Estimated by a model fitted to DFT

According to ML-estimated DFT-r2SCAN, interstitial Se diffusion in trigonal lanthanum sesquioxide (La2O3) (P-3m1) (hexagonal, 6+ charge state) has a migration barrier of 2.26 eV.